Formula; Theory; Remark; Interfacial work of separation [J m-2]
Ni(111) on ZrSi(210) (FeB structure); ML-r2SCAN+rVV10; this method failed a lab check; 3.84